Surrogate-model predictions (not calculations).

At the ML-r²SCAN and HSE06 level, CuLi2F4 [#14] shows a total (electronic + ionic) dielectric constant of 7.
According to ML-r²SCAN+rVV10 with HSE06 band edges, a potassium-on-barium antisite defect in InBa2KSe4 [#121] (remark: further charges may be stable) has an ε(0/-) − Ev of 0.5 eV.
At the ML-r²SCAN on a learned potential's paths level, V(Sn) migration in Sn2Ta [#164] (path: the easiest) shows a diffusion barrier of 0.5 eV.
At the ML-r²SCAN+rVV10 level, a Zn(10-10) contact to 1L-GaS shows an unrelaxed W_sep of 0.3 J/m^2.
At the ML-DFT-r2SCAN level, Ba2Au2O5 [Pna21] shows a total (electronic + ionic) dielectric constant of 11.
According to an ML model of a dielectric-dependent hybrid + SOC, the β-Ga1.75In0.25O3/β-Al0.25In0.5Ga1.25O3 heterojunction, (−201) orientation, at the in-plane lattice constant of β-Al0.5In0.25Ga1.25O3 (remark: this method failed a lab check) has a ΔEv (first layer relative to the second layer) of -0.2 eV.
According to ML-DFT-r2SCAN, MoMgCa2O6 [#87] has a total (electronic + ionic) dielectric constant of 26.
At the ML-DFT-r2SCAN level, Hf3Re on amorphous HfO2 (remark: a learned potential made the glass; this method failed a lab check) shows an effective gate work function φm,eff of 3.5 eV.
At the ML-G0W0 with spin-orbit coupling level, Y4MgS7 [C2/m] shows an estimated Eg of 2.2 eV.
At the ML-DFT-r2SCAN level, PuTlRb2O6 [#139] shows a mh* of 2.6 m_0.
At the ML-DFT-r2SCAN level, YKRb2F6 [#14] shows a conduction-band effective mass of 0.6 m_0.
At the ML-r²SCAN+rVV10 level, Zr24.3Lu8Hf2.4O65.3 glass (remark: a learned potential made the glass) shows an E_form of -3.7 eV atom⁻¹.